Q: What does ML-r2SCAN with HSE06 band edges give for Ge on Sn's site in Cd2SnGeP4 (I-4) (in the growth that favours it most) (remark: further charges may be stable)?
A: The energy of defect formation with the Fermi level at the gap centre is 0.01 eV.

Q: What does ML-r2SCAN with HSE06 band edges give for an interstitial H atom (H_{i}) in Tl6W2TeO18 (P321, No. 150) (in the growth that favours it most) (remark: further charges may be stable)?
A: The energy of defect formation with the Fermi level at the gap centre is -0.66 eV.